Machine-learning estimates, not calculations

| compound | method | remark | result |
|---|---|---|---|
| Pnma CaSnO3(010) on Pmc21 AlInN2(100) [wurtzite (11-20)] | ML-estimated r²SCAN+rVV10 | - | interface separation energy 3.25 J/m² |
| R3̄ CrGeTe₃ (0001) covered by P3̄m1 Zr₅Te₆ (101̄0) | ML-estimated r²SCAN+rVV10 | this method failed a lab check: work of separation | interface separation energy 0.31 J/m² |
| Fm-3m Al(111) on R-3m KErTe2(11-20) | ML-estimated r²SCAN+rVV10 | this method failed a lab check: work of separation | interface separation energy 0.64 J/m² |
| Cmcm BaPd(010) on P63/mmc Zr2N2S(0001) | ML-estimated r²SCAN+rVV10 | this method failed a lab check: work of separation | interface separation energy 0.94 J/m² |
| P4₂/mnm MgF₂ (110) covered by P4̄m2 InGaAs₂ (100) [zincblende (110)] | ML-estimated r²SCAN+rVV10 | - | interface separation energy 0.31 J/m² |
| P6/mmm YCu₅ (0001) covered by P4/mmm BaNb₄O₆ (001) | ML-estimated r²SCAN+rVV10 | - | interface separation energy 2.22 J/m² |
| Pnma Sr₂Sn (100) covered by R3̄c NaNO₃ (101̄1) | ML-estimated r²SCAN+rVV10 | - | interface separation energy 0.86 J/m² |
| Al (111) bonded to LiNbO₃ (112̄0) (lithium niobate structure) | ML-estimated r²SCAN+rVV10 | this method failed a lab check: a work of adhesion's change between two substrates | work of interfacial separation per unit area 1.29 J/m² |
| P4/mmm TiAlN₂ (001) [rock salt (100)] covered by I4/mmm Pt₂Si (101) | ML-estimated r²SCAN+rVV10 | - | interface separation energy 2.56 J/m² |
| CoAl (110) bonded to Sc₂O₃ (110) (bixbyite structure) | ML-estimated r²SCAN+rVV10 | this method failed a lab check: a work of adhesion's change between two substrates | work of interfacial separation per unit area 1.16 J/m² |
| I4̄2d CuInS₂ (101) covered by Im3̄m Li (110) | ML-estimated r²SCAN+rVV10 | this method failed a lab check: work of separation | interface separation energy 1.94 J/m² |
| P6₃/mmc K₃P (101̄0) covered by P2/c ZnWO₄ (110) | ML-estimated r²SCAN+rVV10 | - | interface separation energy 0.9 J/m² |
| Fm3̄m CaF₂ (110) covered by P6₃/mmc Ti₂GaC (0001) | ML-estimated r²SCAN+rVV10 | this method failed a lab check: work of separation | interface separation energy 0.98 J/m² |
| P2₁/c La₂SiO₅ (010) covered by Fm3̄m PtIn₂ (110) | ML-estimated r²SCAN+rVV10 | this method failed a lab check: work of separation | interface separation energy 0.8 J/m² |
| Pm3̄n Cr₃Si (110) covered by Imm2 Cu₂SnTe₃ (121) | ML-estimated r²SCAN+rVV10 | - | interface separation energy 3.48 J/m² |
| Pt (001) bonded to CaO (110) (rock salt structure) | ML-estimated r²SCAN+rVV10 | this method failed a lab check: a work of adhesion's change between two substrates | work of interfacial separation per unit area 2.07 J/m² |